Estimates, from a fitted model

For each compound: ML-estimated highest phonon frequency [cm^-1]; ML-estimated atomic volume [Å³ per atom]; ML-estimated thermal conductivity [W/(cm K)]; ML-estimated incompressibility [GPa]; ML-estimated rigidity modulus [gigapascals]
MnFe0.44Co1.56O4, 660, 10.14, 0.0446, 178, 63
Cs3PS3 [P213], 500, 35.0, 0.0056, 15.4, 6.9
YbGaTeSe6, 260, 26.7, 0.0087, 31.5, 15.0
GaMg3B, 570, 17.52, 0.392, 63, 35.2
AlSc12LiGe9C, 460, 18.73, 0.051, 95, 58
HoYO3, 620, 14.26, 0.0380, 153, 75
SiIN, 1200, 23.5, 0.065, 30.3, 20.7
Y2Be2GeS7 [P-421m], 580, 19.65, 0.0203, 71, 34.8
ZnTa2Sr3O9, 840, 12.89, 0.0232, 150, 64
CrCuS2O6, 1100, 12.74, 0.0233, 40.9, 22.6
Ag2TeO4 [P2_1/c], 730, 13.94, 0.0148, 77, 17.0
KGa0.4Bi0.6Ti2O6, 830, 12.40, 0.0165, 108, 56
Fe4GeTe4 [C2/m], 280, 20.9, 0.0181, 37.2, 20.1
Zn0.25Ba0.75F2 [P4_2/mnm], 440, 16.48, 0.0167, 61, 27.2
Ge4Ta2O9, 860, 14.72, 0.0241, 44.6, 29.4
AgBiAs2Se6, 250, 25.1, 0.0063, 35.6, 15.1
SmAgI4, 150, 37.5, 0.00379, 18.3, 8.6
K2TiBr6 [Fm-3m], 270, 31.1, 0.0061, 14.8, 7.4
NiCaO2, 570, 11.53, 0.099, 121, 76
CoH4Cr2Br2O4, 2200, 12.61, 0.0252, 37.3, 24.2
F, 1100, 15.15, 0.0233, 4.01, 3.52
Lu2Ca2O5, 660, 13.93, 0.0247, 124, 67
PbIr4O9, 730, 11.64, 0.232, 241, 81
Hg7MnCl12, 310, 27.3, 0.00446, 19.1, 7.4